Surrogate-model predictions

- Im-3m Fe(110) covered by P4_2/mnm TaO2(100): estimated r2SCAN+rVV10 separation work 2.32 J/m2
- R-3 Zn2SiO4(11-20) covered by Fm-3m Au(100): estimated r2SCAN+rVV10 (remark: this method failed a lab check: work of separation) separation work 1.09 J/m2
- P-3m1 CaCd2P2(10-11) covered by Fm-3m Pt(110): estimated r2SCAN+rVV10 (remark: this method failed a lab check: work of separation) separation work 2.95 J/m2
- MgTiO3(0001) covered by Sc(0001): estimated r2SCAN+rVV10 (remark: this method failed a lab check: a work of adhesion's change between two substrates) ideal work of separation (W_sep) 2.63 J/m2
- I4/mcm TlSe(100) covered by P2_12_12 Pd7Se4(010): estimated r2SCAN+rVV10 (remark: this method failed a lab check: work of separation) separation work 1.06 J/m2
- Fm-3m KH(100) covered by Fm-3m Co2MnAl(100): estimated r2SCAN+rVV10 (remark: this method failed a lab check: work of separation) separation work 1.08 J/m2
- Pnma SrNbO3(100) covered by Pm-3m ZrRu(110): estimated r2SCAN+rVV10 separation work 2.67 J/m2
- P4/mbm Nb3B2(100) covered by Pmmn Ag3Sn(001): estimated r2SCAN+rVV10 separation work 2.75 J/m2
- Pnma PtSi(011) covered by P6_3/mmc Cd(0001): estimated r2SCAN+rVV10 separation work 1.5 J/m2
- P-3m1 CaCd2P2(10-11) covered by Pm-3m FeRh(110): estimated r2SCAN+rVV10 (remark: this method failed a lab check: work of separation) separation work 1.88 J/m2
- P4_2/nmc HfO2(100) covered by P6/mmm TiB2(10-11): estimated r2SCAN+rVV10 (remark: this method failed a lab check: work of separation) separation work 1.72 J/m2
- P4/mmm NbRu(111) covered by Pm-3m TmMg(110): estimated r2SCAN+rVV10 separation work 3.97 J/m2
- Fm-3m Co2FeAl(110) covered by Cmcm NbB(010): estimated r2SCAN+rVV10 separation work 4.23 J/m2
- R-3m Ge4As2Te7(0001) covered by Cmcm KCuO2(010): estimated r2SCAN+rVV10 separation work 0.2 J/m2
- CdF2(111) covered by Mg(0001): estimated r2SCAN+rVV10 (remark: this method failed a lab check: a work of adhesion's change between two substrates) ideal work of separation (W_sep) 1.69 J/m2
- P-3m1 Sb2Te(0001) covered by P6_3/mmc Sm(0001): estimated r2SCAN+rVV10 separation work 1.86 J/m2
- ZrO2-terminated BaZrO3(001) covered by Ce(111): estimated r2SCAN+rVV10 (remark: this method failed a lab check: a work of adhesion's change between two substrates) ideal work of separation (W_sep) 1.58 J/m2
- Fm-3m RaF2(111) covered by Im-3m Li(110): estimated r2SCAN+rVV10 (remark: this method failed a lab check: work of separation) separation work 0.52 J/m2
- P-4m2 InGaSb2(100) [zincblende (110)] covered by Fd-3m C(110): estimated r2SCAN+rVV10 separation work 2.58 J/m2
- Pbca PdSe2(001) covered by Fm-3m TiN(100): estimated r2SCAN+rVV10 (remark: this method failed a lab check: work of separation) separation work 1.27 J/m2
- F-43m BAs(110) covered by P6_3/mcm Zr5Ge3(10-10): estimated r2SCAN+rVV10 (remark: this method failed a lab check: work of separation) separation work 3.28 J/m2
- Pm-3m TmIn3(110) on Pm-3m ErMg(110): estimated r2SCAN+rVV10 separation work 2.16 J/m2
- Fm-3m Ag(100) on Fd-3m YIr2(111): estimated r2SCAN+rVV10 separation work 2.47 J/m2
- OsO2(101) covered by Ni(111): estimated r2SCAN+rVV10 (remark: this method has passed no lab check, and failed one on pairs that react) ideal work of separation (W_sep) 2.75 J/m2
- Pm-3n W(111) on P6/mmm ThNi2(0001): estimated r2SCAN+rVV10 separation work 5.93 J/m2
- Fd-3m ZrW2(100) covered by C2/m CuAl(001): estimated r2SCAN+rVV10 separation work 4.12 J/m2
- I4/mmm Cs2HgO2(001) covered by Pm-3m ScAl3(100): estimated r2SCAN+rVV10 (remark: this method failed a lab check: work of separation) separation work 0.48 J/m2
- P-31c Ti6O(0001) covered by Pm-3m LuMg(111): estimated r2SCAN+rVV10 separation work 2.99 J/m2
- P4/mbm Hf3Si2(110) covered by Fd-3m MgCu2(100): estimated r2SCAN+rVV10 separation work 3.35 J/m2
- Pm-3m VIr3(110) covered by Im-3m Na(110): estimated r2SCAN+rVV10 separation work 1.79 J/m2
- R-3m CuGaO2(01-12) covered by C2/m TiO(20-1): estimated r2SCAN+rVV10 (remark: this method failed a lab check: work of separation) separation work 2.07 J/m2
- Cmcm VB(010) covered by Fm-3m HfC(100): estimated r2SCAN+rVV10 separation work 3.86 J/m2